# Properties predicted by machine learning for materials that may not exist (not first-principles results)

We ran ML-r²SCAN+rVV10 on amorphous Se0.86P0.1Ge0.04 (remark: a learned potential made the glass) and found that its density is 4.04 g/cm³.